{"compound": "triclinic Gd8CoAl7O24", "space_group": "P-1", "method": "ML-r2SCAN", "distance to the next valence band [eV]": 0.01}
{"compound": "Ga4V2O11", "space_group": "R32", "method": "ML-r2SCAN", "distance to the next valence band [eV]": 0.03}
{"compound": "NH4N2TeO2F5", "space_group": "P21/m", "method": "ML-r²SCAN+rVV10", "distance to the next valence band [eV]": 0.00}
{"compound": "TcAsSe", "space_group": "P213", "method": "ML-r2SCAN", "distance to the next valence band [eV]": 0.00}
{"compound": "triclinic C4H18N2O9S2Zn", "space_group": "P-1", "method": "ML-r²SCAN+rVV10", "distance to the next valence band [eV]": 0.01}
{"compound": "triclinic Ba2ThAg2Se3S2", "space_group": "P-1", "method": "ML-r²SCAN+rVV10", "distance to the next valence band [eV]": 0.22}
{"compound": "orthorhombic TeW2O8", "space_group": "Pmn2_1", "method": "ML-r2SCAN", "distance to the next valence band [eV]": 0.02}
{"compound": "orthorhombic Lu2Sb2Te4W4Se11", "space_group": "Immm", "method": "ML-r²SCAN+rVV10", "distance to the next valence band [eV]": 0.08}
{"compound": "CsAg3TiSe4", "space_group": "P-43m", "method": "ML-r²SCAN+rVV10", "distance to the next valence band [eV]": 0.00}
{"compound": "rhombohedral HfGe(LuO3)2", "space_group": "R-3", "method": "ML-r2SCAN", "distance to the next valence band [eV]": 1.78}
{"compound": "monoclinic C11H9BrSn4S", "space_group": "Pc", "method": "ML-r²SCAN+rVV10", "distance to the next valence band [eV]": 0.04}
{"compound": "C16H24Br2Cl4O2S2", "space_group": "P-1", "method": "ML-r²SCAN+rVV10", "distance to the next valence band [eV]": 0.09}
{"compound": "ternary skutterudite Co2Ge3Se3", "method": "ML-r2SCAN", "distance to the next valence band [eV]": 0.72}
{"compound": "monoclinic LiGaSi2O6", "space_group": "P2_1/c", "method": "ML-r2SCAN", "distance to the next valence band [eV]": 0.00}
{"compound": "monoclinic Mn4SbAs3S8", "space_group": "Cc", "method": "ML-r2SCAN", "distance to the next valence band [eV]": 0.07}
{"compound": "LiHfFeAs", "space_group": "F-43m", "method": "ML-r²SCAN+rVV10", "distance to the next valence band [eV]": 0.01}
{"compound": "monoclinic SrSnSiO5", "space_group": "C2/c", "method": "ML-r2SCAN", "distance to the next valence band [eV]": 0.12}
{"compound": "triclinic Sr2AgInO6", "space_group": "P-1", "method": "ML-r2SCAN", "distance to the next valence band [eV]": 0.08}
{"compound": "monoclinic Li2AgPaS4", "space_group": "P2/m", "method": "ML-r2SCAN", "distance to the next valence band [eV]": 0.52}
{"compound": "tetragonal TlSr2BiO6", "space_group": "I4/m", "method": "ML-r2SCAN", "distance to the next valence band [eV]": 0.01}
{"compound": "triclinic TlHg2InCl4", "space_group": "P1", "method": "ML-r²SCAN+rVV10", "distance to the next valence band [eV]": 1.26}
{"compound": "tetragonal HgBi2Se4", "space_group": "I-4", "method": "ML-r²SCAN+rVV10", "distance to the next valence band [eV]": 0.04}
{"compound": "trigonal Tl4As2O7", "space_group": "P-3m1", "method": "ML-r2SCAN", "distance to the next valence band [eV]": 0.16}
{"compound": "monoclinic Sr3BaPa2P6", "space_group": "C2/m", "method": "ML-r²SCAN+rVV10", "distance to the next valence band [eV]": 0.00}
{"compound": "monoclinic Ca2SnTe5", "space_group": "Cm", "method": "ML-r²SCAN+rVV10", "distance to the next valence band [eV]": 0.48}
{"compound": "hexagonal InYO3", "space_group": "P6_3/mmc", "method": "ML-r2SCAN", "distance to the next valence band [eV]": 0.03}
{"compound": "Pr3Si3O10F", "space_group": "C2/m", "method": "ML-r2SCAN", "distance to the next valence band [eV]": 0.01}
{"compound": "monoclinic C14H4N2O8Pd2", "space_group": "C2/c", "method": "ML-r²SCAN+rVV10", "distance to the next valence band [eV]": 0.00}
{"compound": "C8H20Br4N2O2Sr", "space_group": "C2/c", "method": "ML-r²SCAN+rVV10", "distance to the next valence band [eV]": 0.00}
{"compound": "trigonal Tl2Ag2Zr3S8", "space_group": "P-3m1", "method": "ML-r2SCAN", "distance to the next valence band [eV]": 0.05}
{"compound": "Sc2S3", "space_group": "P-3c1", "method": "ML-r²SCAN+rVV10", "distance to the next valence band [eV]": 0.03}
{"compound": "orthorhombic Ag3BrF2", "space_group": "Pmmn", "method": "ML-r2SCAN", "distance to the next valence band [eV]": 0.01}